Estimates, from a fitted model

For each compound: ML-estimated volume per atom [Å³]; ML-estimated formation enthalpy [eV/atom]; ML-estimated melting point [kelvin]; ML-estimated Debye temperature [kelvins]; ML-estimated highest Raman-active frequency [cm^-1]
KSn5Br17, 35 -0.94 437 120 230
scandium sesquichloride, 23 -2.06 1086 310 347
Ti2W3, 16.1 -0.05 2445 340 314
Cs3Gd2I9 (No. 194), 46 -1.69 969 110 151
MnV2F12 (No. 2), 13.7 -2.78 501 270 784
CuS4Cl2O4, 19.4 -0.72 435 210 983
Zn3PrMn2O8, 11.1 -2.24 1697 450 683
Yb2HgSe4, 27 -1.42 1427 170 203
ZrSr2Mn6, 21 -0.01 1296 270 267
Ba(BeAs)2, 20 -0.74 1829 350 513
AsS3Sn (No. 14), 24 -0.35 762 200 387
Dy1.98Zr0.02Al6Si4Au, 19.6 -0.47 1309 380 403
Nb7Te24I10 (No. 2), 33 -0.34 960 150 246
Ag0.94Na0.06Cl3BrN, 25 -0.20 337 130 765
Li2Mn2S3O12, 11.9 -1.95 1031 440 1265
H8Sn3NO3, 12.9 -0.59 446 210 2536